Machine-learning estimates for real and hypothetical materials.

Calculations on BaN on amorphous HfSiO4 with ML-DFT (r2SCAN) (remark: a learned potential made the glass; this method failed a lab check) yield a gate electrode EWF of 3.69 eV. With ML-DFT (r2SCAN), we obtain for a Zn3Pd/hafnium oxide stack, with 7 O/nm² at the interface (remark: a learned potential made the glass; this method failed a lab check) a gate electrode EWF of 4.80 eV. Calculations on a Tl3Mg/zirconia stack with ML-DFT (r2SCAN) (remark: a learned potential made the glass; this method failed a lab check) yield a gate electrode EWF of 3.67 eV. Calculations on a calcium/silica stack with ML-DFT (r2SCAN) (remark: a learned potential made the glass; this method failed a lab check) yield a gate electrode EWF of 2.97 eV. With ML-DFT (r2SCAN), we obtain for a La3Sb/hafnium oxide stack (remark: a learned potential made the glass; this method failed a lab check) a gate electrode EWF of 3.26 eV. With ML-DFT (r2SCAN), we obtain for a Sn3Cr/zirconia stack, with 7 O/nm² at the interface (remark: a learned potential made the glass; this method failed a lab check) a gate electrode EWF of 4.61 eV. With ML-DFT (r2SCAN), we obtain for a largely disordered PtSr/hafnium oxide stack (remark: a learned potential made the glass; this method failed a lab check) a gate electrode EWF of 3.47 eV. With ML-DFT (r2SCAN), we obtain for a crystalline Zr3Mo/alumina stack (remark: a learned potential made the glass; this method failed a lab check) a gate electrode EWF of 3.63 eV. With ML-DFT (r2SCAN), we obtain for a crystalline ScSnN2/zirconia stack (remark: a learned potential made the glass; this method failed a lab check) a gate electrode EWF of 3.89 eV. Calculations on a largely disordered Ca3Mo/zirconia stack with ML-DFT (r2SCAN) (remark: a learned potential made the glass; this method failed a lab check) yield a gate electrode EWF of 3.48 eV. With ML-DFT (r2SCAN), we obtain for an AlLa/zirconia stack (remark: a learned potential made the glass; this method failed a lab check) a gate electrode EWF of 3.57 eV. Calculations on a HfMo/zirconia stack, with 4.5 O/nm² at the interface with ML-DFT (r2SCAN) (remark: a learned potential made the glass; this method failed a lab check) yield a gate electrode EWF of 3.70 eV. With ML-DFT (r2SCAN), we obtain for a Ta3Nb/silica stack (remark: a learned potential made the glass; this method failed a lab check) a gate electrode EWF of 4.00 eV. With ML-DFT (r2SCAN), we obtain for a crystalline Hf3ZrN4/silica stack (remark: a learned potential made the glass; this method failed a lab check) a gate electrode EWF of 4.66 eV. Calculations on a largely disordered AlCu/hafnium oxide stack with ML-DFT (r2SCAN) (remark: a learned potential made the glass; this method failed a lab check) yield a gate electrode EWF of 3.57 eV. With ML-DFT (r2SCAN), we obtain for a Mn3Pd/zirconia stack (remark: a learned potential made the glass; this method failed a lab check) a gate electrode EWF of 4.34 eV. Calculations on a largely disordered ZrNi/hafnium oxide stack with ML-DFT (r2SCAN) (remark: a learned potential made the glass; this method failed a lab check) yield a gate electrode EWF of 3.61 eV. Calculations on a Ru3Ti/silica stack with ML-DFT (r2SCAN) (remark: a learned potential made the glass; this method failed a lab check) yield a gate electrode EWF of 4.22 eV. Calculations on a Ta3Be/alumina stack with ML-DFT (r2SCAN) (remark: a learned potential made the glass; this method failed a lab check) yield a gate electrode EWF of 3.89 eV. Calculations on a SrV/silica stack with ML-DFT (r2SCAN) (remark: a learned potential made the glass; this method failed a lab check) yield a gate electrode EWF of 2.88 eV. With ML-DFT (r2SCAN), we obtain for a largely disordered LuNb/alumina stack (remark: a learned potential made the glass; this method failed a lab check) a gate electrode EWF of 3.38 eV. With ML-DFT (r2SCAN), we obtain for a crystalline Re3Hf/alumina stack, with 7 O/nm² at the interface (remark: a learned potential made the glass; this method failed a lab check) a gate electrode EWF of 4.51 eV. Calculations on a gallium/alumina stack, with 4.5 O/nm² at the interface with ML-DFT (r2SCAN) (remark: a learned potential made the glass; this method failed a lab check) yield a gate electrode EWF of 4.61 eV. With ML-DFT (r2SCAN), we obtain for a crystalline Rh3AlC4/hafnium silicate stack (remark: a learned potential made the glass; this method failed a lab check) a gate electrode EWF of 4.34 eV.